Rough figures, taken from calculations and perturbed at random.

We report the approximate r2SCAN+rVV10 with HSE06 band edges hole barrier from the lower sheet into the upper for a TeO2/Bi2Se3 van der Waals heterostructure (remark: this method failed a lab check: barrier for holes) as about 0.84 eV.
Modelling a BiBrTe/MoSi2N4 van der Waals heterostructure (remark: this method failed a lab check: barrier for holes) with approximate r2SCAN+rVV10 with HSE06 band edges, one finds that the hole barrier from the lower sheet into the upper is 0.2 eV.
The predicted hole barrier from the lower sheet into the upper for an InSe/WS2 van der Waals heterostructure (remark: this method failed a lab check: barrier for holes), using approximate r2SCAN+rVV10 with HSE06 band edges, is 0.3 eV.
Question: For CH on SnS (remark: this method failed a lab check: barrier for holes), what is the hole barrier from the lower sheet into the upper in approximate r2SCAN+rVV10 with HSE06 band edges? Answer: 0.31 eV.
Our approximate r2SCAN+rVV10 with HSE06 band edges estimate of the hole barrier from the lower sheet into the upper for an InSe/MoSi2N4 van der Waals heterostructure (remark: this method failed a lab check: barrier for holes) is about 0.38 eV.
We report the approximate r2SCAN+rVV10 with HSE06 band edges hole barrier from the lower sheet into the upper for a BN/CaI2 van der Waals heterostructure (remark: this method failed a lab check: barrier for holes) as -0.32 eV.
Q: What is the approximate r2SCAN+rVV10 with HSE06 band edges hole barrier from the lower sheet into the upper for a MoSi2N4/MoxW1−xTe2 (x = 0.25) van der Waals heterostructure (remark: this method failed a lab check: barrier for holes)? A: 1.6 eV.
